{"compound": "AuIn2(111)/1L PtS2 contact", "method": "ML-r2SCAN+rVV10 with HSE06 band edges", "remark": "this method failed a lab check", "n-type Schottky barrier [eV]": 0.81}
{"compound": "PdBi2/1L phosphorene contact", "method": "ML-r2SCAN+rVV10 with HSE06 band edges", "remark": "this method failed a lab check", "n-type Schottky barrier [eV]": 0.33}
{"compound": "Ni(111)/1L HfSe2 contact", "method": "ML-r2SCAN+rVV10 with HSE06 band edges", "remark": "this method failed a lab check", "n-type Schottky barrier [eV]": 0.23}
{"compound": "Ag(100)/1L PtS2 contact", "method": "ML-r2SCAN+rVV10 with HSE06 band edges", "remark": "this method failed a lab check", "n-type Schottky barrier [eV]": 0.82}
{"compound": "HfSiS/1L MoSi2N4 contact", "method": "ML-r2SCAN+rVV10 with HSE06 band edges", "remark": "this method failed a lab check", "n-type Schottky barrier [eV]": 1.18}
{"compound": "monolayer WSSe (S side down) on IrO2(110)", "method": "ML-r2SCAN+rVV10 with HSE06 band edges", "remark": "this method failed a lab check", "n-type Schottky barrier [eV]": 1.41}
{"compound": "monolayer ZrS3 on MoSi2(110)", "method": "ML-r2SCAN+rVV10 with HSE06 band edges", "remark": "this method failed a lab check", "n-type Schottky barrier [eV]": 0.10}
{"compound": "In(101)/1L PdSe2 contact", "method": "ML-r2SCAN+rVV10 with HSE06 band edges", "remark": "this method failed a lab check", "n-type Schottky barrier [eV]": 0.61}
{"compound": "RuO2(110)/1L SnSe2 contact", "method": "ML-r2SCAN+rVV10 with HSE06 band edges", "remark": "this method failed a lab check", "n-type Schottky barrier [eV]": 0.43}
{"compound": "monolayer GeS on Pt(110)", "method": "ML-r2SCAN+rVV10 with HSE06 band edges", "remark": "this method failed a lab check", "n-type Schottky barrier [eV]": 1.02}
{"compound": "monolayer WSSe (Se side down) on In(101)", "method": "ML-r2SCAN+rVV10 with HSE06 band edges", "remark": "this method failed a lab check", "n-type Schottky barrier [eV]": 0.70}
{"compound": "ZrC(100)/1L TiS3 contact", "method": "ML-r2SCAN+rVV10 with HSE06 band edges", "remark": "this method failed a lab check", "n-type Schottky barrier [eV]": 0.17}
{"compound": "HfSiS/1L α-In2Se3 (tetrahedral In down) contact", "method": "ML-r2SCAN+rVV10 with HSE06 band edges", "remark": "this method failed a lab check", "n-type Schottky barrier [eV]": 0.68}
{"compound": "PtTe2/1L phosphorene contact", "method": "ML-r2SCAN+rVV10 with HSE06 band edges", "remark": "this method failed a lab check", "n-type Schottky barrier [eV]": 0.53}
{"compound": "monolayer GaTe on AuAl2(111)", "method": "ML-r2SCAN+rVV10 with HSE06 band edges", "remark": "this method failed a lab check", "n-type Schottky barrier [eV]": 0.56}
{"compound": "monolayer MoSi2N4 on Rh(100)", "method": "ML-r2SCAN+rVV10 with HSE06 band edges", "remark": "this method failed a lab check", "n-type Schottky barrier [eV]": 0.40}